Ba2SnS4 (Ama2), tin antisite on the sulfur site (SnS), Δμ at the growth limit of lowest defect ΔH_f | ML-r²SCAN+rVV10 with HSE06 band edges (remark: further charges may be stable) | formation energy for E_F in the middle of the band gap: 2.38 eV
Ca2Cu7Zn (P-4m2) | ML-r2SCAN meta-GGA | E_f: -0.07 eV/atom
rock-salt lithium iodide (110)/cubic SiGe(110) | ML-r²SCAN+rVV10 with HSE06 band edges | valence band step from SiGe to LiI: -2.31 eV
calcium hafnate/calcium stannate interface grown on KTa0.25Nb0.75O3(001) | an ML model of a dielectric-dependent hybrid+SOC (remark: this method failed a lab check) | valence band step from CaSnO3 to CaHfO3: 0.38 eV
Pd2ZrGa (Pmmn) | ML-r2SCAN meta-GGA | K_0: 159 GPa
Ni3Sn2BiP6 (Cm) | ML-r2SCAN meta-GGA | electrical resistivity at 300 K: 37.9 micro-ohm cm
tungsten(110)/calcium hexaboride-type lanthanum hexaboride (111) interface | ML-r²SCAN+rVV10 (remark: this method failed a lab check) | work of separation W_sep: 3.27 J m⁻²
C6H5AsN2S2 (P-1) | ML-r²SCAN+rVV10 | K_0: 12.3 GPa